ML-DFT (r2SCAN) gives Zr2Al4Co4Ni21Pt (space group P-42m) a predicted Eg of 0.00 eV. ML-hybrid DFT (HSE06) gives a Ce vacancy (V_Ce) in monoclinic CeO4Ti (space group No. 13) (remark: further charges may be stable) a (+/0) CTL above the VBM of 1.20 eV. ML-hybrid DFT (HSE06) predicts that O vacancy in Cd2SiO4 (space group Fd-3m) (remark: further charges may be stable) has a (0/−) CTL above the VBM of 3.36 eV. ML-DFT (r2SCAN) gives tetragonal PbS2Sr (space group No. 123) a shear modulus of elasticity of 32.2 GPa.